ML-r2SCAN predicts that crystalline Hf3TiC4/amorphous HfO2 (remark: a learned potential made the glass; this method failed a lab check) has a gate electrode EWF of 4.7 eV. ML-r2SCAN predicts that AuBi/amorphous ZrO2, with 2 O/nm² at the interface (remark: a learned potential made the glass; this method failed a lab check) has a gate electrode EWF of 4.7 eV. ML-r2SCAN gives crystalline TaC/amorphous Al2O3, with 7 O/nm² at the interface (remark: a learned potential made the glass; this method failed a lab check) a gate electrode EWF of 4.4 eV. ML-r2SCAN gives W3Cr/amorphous Al2O3, with 2 O/nm² at the interface (remark: a learned potential made the glass; this method failed a lab check) a gate electrode EWF of 4.2 eV. ML-r2SCAN gives HfMo on amorphous HfSiO4 (remark: a learned potential made the glass; this method failed a lab check) a gate electrode EWF of 4.0 eV. ML-r2SCAN predicts that crystalline Mo3Ta/amorphous ZrO2, with 4.5 O/nm² at the interface (remark: a learned potential made the glass; this method failed a lab check) has a gate electrode EWF of 4.1 eV. ML-r2SCAN predicts that Co3Ru/amorphous ZrO2 (remark: a learned potential made the glass; this method failed a lab check) has a gate electrode EWF of 4.4 eV. ML-r2SCAN predicts that largely disordered PbZn on amorphous HfSiO4 (remark: a learned potential made the glass; this method failed a lab check) has a gate electrode EWF of 4.2 eV. ML-r2SCAN predicts that largely disordered AlNi/amorphous Al2O3 (remark: a learned potential made the glass; this method failed a lab check) has a gate electrode EWF of 3.9 eV. ML-r2SCAN predicts that Ba3Rh/amorphous SiO2 (remark: a learned potential made the glass; this method failed a lab check) has a gate electrode EWF of 2.8 eV. ML-r2SCAN gives Tc3W/amorphous HfO2 (remark: a learned potential made the glass; this method failed a lab check) a gate electrode EWF of 4.0 eV. ML-r2SCAN predicts that largely disordered LaHf/amorphous ZrO2 (remark: a learned potential made the glass; this method failed a lab check) has a gate electrode EWF of 3.5 eV.